Properties predicted by machine learning for possibly hypothetical materials.

Compound & Symmetry & System & Method & Remark & Result \\
\hline
Al(100)/MgCN2(01-12) interface & - & - & ML-r2SCAN+rVV10 with HSE06 band edges & this method failed a lab check & electron barrier 2.0 eV \\
In & I4/mmm & dilute Ru solute & ML-r2SCAN meta-GGA & - & heat of solution from its element 1.3 eV \\
LaRh2/BeTe(001) & - & - & ML-r2SCAN with HSE06 band edges & this method failed a lab check & electron barrier 1.5 eV \\
tetragonal CrAu2Cl4 & I-4 & - & ML-r2SCAN meta-GGA & - & hole mass 5 m_e \\